All results below come from a machine-learned surrogate that estimates what the named method would give; none is a calculation or measurement. Some random noise has been added.

Checked the ML-r2SCAN relaxed separation work for an overlayer of Mo(110) on La2SiO5(-101) (X1 oxyorthosilicate structure) with 9.0 atoms of Ti per square nanometre at the buried interface (remark: not checked against measurements) and got about 1.5 J/m².
Here the relaxed interfacial work of separation for the In(101)/Hf-ended orthorhombic perovskite-type SrHfO3(101) stack with 9.0 S atoms per square nanometre between the layers (remark: not checked against measurements) is given by ML-r2SCAN as 0.5 J/m².
With the ML-r2SCAN functional, the bulk-to-interface segregation energy for a substitutional P atom in the interfacial region of Rh2Si/Si(111) (remark: an idealized interface) works out to about -1.44 eV.
Applied to the nearest-neighbour configuration of substitutional Cd on the Hf site and interstitial O in HfZrO4, ML-HSE06 gives the neutral-pair binding energy as 0.8 eV.
System: one O atom in place of a host N atom and one S atom in place of a host N atom in adjacent positions in the β-Si3N4 lattice; functional: ML-HSE06; pair dissociation energy (energy needed to split the neutral pair into isolated neutral defects): about 1.5 eV.
In the case of the first-neighbour pair formed by the Fe_i defect and substitutional Li on the Si site in SiC (F-43m), the complex binding energy (sum of the two neutral formation energies minus that of the neutral pair) from ML-HSE06 is about 4.5 eV.
The pair dissociation energy (energy needed to split the neutral pair into isolated neutral defects) obtained with ML-HSE06 for a pair of adjacent defects in SiGe, ordered as zinc blende (the real alloy is random) comprising the Nb_i defect and the S-on-Si substitution is 1.44 eV.
Modelling the interface between Ag(111) and rock salt-type TiN(001) containing N impurities at 1.0e15 cm⁻² (remark: this method has passed no lab check, and failed one on pairs that react) with ML-r2SCAN+rVV10, one finds that the work of separation (relaxed, with the impurity staying on whichever surface gives the lower energy) is 0.4 J/m2.
The ML-HSE06 value of the pairing energy (isolated neutral defects minus neutral pair, positive if bound) for a pair of adjacent defects in SiGe (F-43m) comprising the La-on-Ge substitution and an interstitial H atom is 2.5 eV.
With exchange and correlation described by ML-HSE06, the pair binding strength (energy by which the neutral pair lies below its separate neutral constituents) for Sb occupying one N site in the first coordination shell of one Y atom in place of a host Si atom in Si3N4 is 3.7 eV.
